ML-r²SCAN+rVV10 gives ZnSiO3 (010) (C2/c) on InGaAs2 (001) (P-4m2) [zincblende (100)] (remark: this method failed a lab check) an ideal work of separation of 0.82 J/m2. ML-DD-r²SCANH with spin-orbit coupling gives triclinic Nd9Si3Ag3Se7S14 in P1, triclinic (remark: 4f levels left out) an estimated E_gap of 2.60 eV. ML-r²SCAN with HSE06 band edges gives aluminum incorporated on the zinc sublattice in monoclinic BaZn2(PO4)2 in P21/c, monoclinic (remark: further charges may be stable) an ε(0/+) − E_v of 5.39 eV. ML-r²SCAN+U+rVV10 gives monoclinic FeRe2O8 (iron(II) perrhenate) in C2/m, monoclinic (remark: without LO-TO splitting) a highest optical phonon frequency at Γ of 1016 1/cm. ML-r²SCAN+rVV10 predicts that W (110)/Nb2C (01−12) (remark: this method failed a lab check) has an ideal work of separation of 4.27 J/m2. ML-HSE06 gives Rb2TlCl3 in Immm an estimated E_gap of 4.78 eV. ML-r2SCAN predicts that a neutral Ru vacancy in MnFe3Si4Ru8 in Fm-3m (Ru-rich) has a defect formation energy of 1.13 eV. ML-r²SCAN+rVV10 gives La (001)/rock salt-structured TaN (110) (remark: this method failed a lab check) an ideal work of separation of 3.22 J/m2. ML-r2SCAN predicts that orthorhombic K3ScBi2 in Ibam, orthorhombic has an estimated E_gap of 0.99 eV. ML-r²SCAN+rVV10 gives bilayer YI3 (remark: this method failed a lab check) a W_sep of 0.171 J/m2. ML-r2SCAN predicts that largely disordered Al3Ga on amorphous HfO2 with 7 O/nm² between them (remark: a learned potential made the glass; this method failed a lab check) has a metal gate effective work function of 3.56 eV. ML-r²SCAN+U and HSE06 predicts that orthorhombic Zn3Fe2O7 in Cmc21, orthorhombic has an optical dielectric constant of 8.4. ML-HSE06 gives a nitrogen vacancy defect in monoclinic C17H14N4S in P21, monoclinic (remark: further charges may be stable) an ε(0/+) − E_v of 0.22 eV. ML-r²SCAN+rVV10 with HSE06 band edges gives the Dy (0001) (P63/mmc)/Ca3SiO (001) (Pnma) interface (remark: this method failed a lab check; 4f levels left out) an electron barrier height of 0.60 eV. ML-r²SCAN+rVV10 predicts that 1L-Bi2Se3/Ti (11-20) has an unrelaxed W_sep of 6.17 J/m2. ML-r2SCAN predicts that Ge (110) with a Pd5In3 overlayer has a γ_int of 0.54 J/m2. ML-r²SCAN+rVV10 with HSE06 band edges predicts that NaTmS2 (10-14) (R-3m) grown on Mg2NF (001) (I41/amd) (remark: 4f levels left out) has a valence band offset ΔE_v (positive if lower in Mg2NF) of -0.21 eV. ML-r2SCAN gives CaY2Cu2Al7 in R-3m a shear modulus of elasticity of 66 GPa. ML-r²SCAN+rVV10 gives Ni (001)/KCl (001) (remark: this method failed a lab check) an ideal work of separation of 0.51 J/m2. ML-r2SCAN gives rhombohedral Pd2H3 in R-3c, rhombohedral an incompressibility of 137 GPa. ML-r2SCAN gives cubic Ca3LaPd2Pt3Au3 in P-43m, cubic an estimated E_gap of 0.00 eV. ML-HSE06 + spin-orbit coupling predicts that the junction between AlSb and AlSb0.9375As0.0625 (substrate: InAs(001)) (remark: this method failed a lab check) has a valence band offset ΔE_v (positive if lower in AlAs0.0625Sb0.9375) of 0.05 eV. ML-r²SCAN with HSE06 band edges predicts that Si (001) with a NbH2 overlayer, with Sc segregated at the interface (remark: this method failed a lab check) has an electron barrier height of 0.27 eV. ML-r2SCAN gives Sr4Mn3Al2Ga3Cu2 in Pmma an incompressibility of 44.7 GPa.